Source of all values: a machine-learned model estimating the named method's output, not calculations or measurements. Some random noise has been added.

The E$_{b}$ (positive means attraction) for neutral pair from neutral constituents for a substitutional vanadium dopant next to a Co interstitial defect in Si-I, according to surrogate HSE06, is 1.1 eV.
What does surrogate HSE06 give for the E_bind (neutral defects, energy released on pairing) of a Ca–Pt defect pair (Ca_Si–Pt_i) in diamond cubic silicon (Fd-3m)? 2.98 eV.
Density functional theory with surrogate HSE06 puts the binding energy (positive if they attract) (between neutral defects) for the Pt_{Si}-Au_{i} complex in diamond cubic Si at 1.16 eV.
Property: E_bind for neutral defects (positive if bound); system: B on Ge's site next to interstitial Al in diamond-cubic Ge (Fd-3m); surrogate HSE06 value: 1.1 eV.
With the surrogate HSE06 functional, the E_bind (positive = bound) for neutral defects for a pair made of iron incorporated on the germanium sublattice and boron incorporated on the silicon sublattice in zinc blende Si0.5Ge0.5 (ordered alloy phase) works out to about 0.0 eV.
For the binding energy (positive if they attract) (between neutral defects) of the (Be_Si + Re_Si) complex in elemental silicon-I, surrogate HSE06 yields 0.8 eV.
The surrogate HSE06 value of the E_bind for neutral pair from neutral constituents (positive if bound) for interstitial N next to interstitial Zr in diamond cubic Si (Fd-3m) is 2.3 eV.
For the pair binding energy (neutral defects, energy released on pairing) of Y on Ge's site next to interstitial Mn in diamond-cubic Ge (Fd-3m), surrogate HSE06 yields 1.8 eV.
For reference, the surrogate HSE06 pairing energy (neutral defects, positive = bound) for a F–vacancy defect pair (F_Si–Vac_Si) in zinc blende SiGe (F-43m, cubic, long-range-ordered alloy) is about 1.4 eV.
If surrogate HSE06 is used for Zn on Ge's site next to interstitial Ag in zinc-blende SiGe (F-43m, an ordered alloy), the resulting binding energy of the complex for neutral defects (energy released on pairing) is 1.77 eV.
This section concerns a pair made of a substitutional W dopant and a substitutional Ge dopant (WSi–GeSi) in diamond cubic Si, whose binding energy of the complex (positive = bound) for neutral defects in surrogate HSE06 is 0.21 eV.
The predicted interstitial-to-cluster binding energy for the vacancy-centred SeV cluster in diamond cubic Si (Fd-3m) after capturing a single niobium interstitial (remark: all defects neutral), using surrogate HSE06, is 2.8 eV.
Within surrogate HSE06, the incremental interstitial binding energy for a dopant-vacancy complex of composition C4V in diamond-cubic Ge with a single titanium interstitial attached (remark: all defects neutral) comes to 5.0 eV.
The surrogate HSE06 number for the association energy for neutral defects (energy released on pairing) of Cu on Ge's site next to interstitial H in diamond-cubic Ge (Fd-3m) is 1.81 eV.
According to surrogate HSE06, the binding energy of the added interstitial for the fluorine interstitial added to a dopant-vacancy complex of composition SbV in silicon-I (remark: all defects neutral) equals 2.4 eV.
In surrogate HSE06, the binding energy (positive if they attract) (between neutral defects) associated with the cobalt–lithium complex (CoGe–LiGe) in zincblende GeSi (F-43m, ordered alloy) is 0.8 eV.
Here the binding energy (positive if they attract) (between neutral defects) for Cd on Si's site next to interstitial Ru in diamond cubic Si (Fd-3m) is given by surrogate HSE06 as 2.07 eV.
Based on surrogate HSE06, the interstitial binding energy (relative to the existing neutral cluster and a distant neutral interstitial, positive if bound) for an extra boron atom between lattice sites trapped by a complex of one vacancy and three In on adjoining lattice sites in Si is estimated at 3.9 eV.
